Estimates, from a fitted model

Columns: ML-estimated transverse acoustic velocity [km/s]; ML-estimated highest phonon frequency [meV]; ML-estimated volume per atom [Å³]
AlBi₂Pd₃ (P2₁/c): 1.53 35.3 19.3
Cu₂Sb₀.₀₁Ge₀.₉₉Se₃: 2.13 34.0 22
Pr₀.₇₄₃Fe₃.₇₂Sb₁₂Rh₀.₂₈: 2.65 31.5 22
LiRb₂Br₃ (R-3): 1.48 24.7 34
Pt₃Si: 1.96 44.6 14.4
Nb₁₁Ge₈: 3.37 40.2 16.6
TmSi2Ru3: 3.19 53.2 15.2
Fe0.96Au0.04: 2.95 38.9 12.2
K₂GeP₂: 2.11 51.4 28
Tl₂CSe: 1.29 86.5 24
Ti2AlC0.82N0.18: 5.4 81.9 13.7
Be₂GeS₄: 3.62 73.8 17.7
Mg₂.₉₉Ho₀.₀₁Sb₂: 1.96 30.7 26
Ce₃Ta₁₂Mo₂: 1.80 28.8 20
CoNi₁₂: 3.18 36.7 10.9
LiGdS₂: 2.55 39.8 21
SrS₃O₁₀: 2.17 169 13.7
Mg₆Cu₁₆Ge₇: 2.57 37.2 14.3
Ca₂.₅₉Gd₁.₄₁Bi₃: 1.96 23.0 32
SiH₂Pb₂O₅: 1.86 288 13.5
YMo₆S₈: 2.90 52.4 18.0
Cu₂.₇Ag₀.₃PSe₄: 2.17 47.8 21
YbMoFe: 2.05 34.1 17.9
CuPbO₂ (Imma): 1.90 71.2 14.6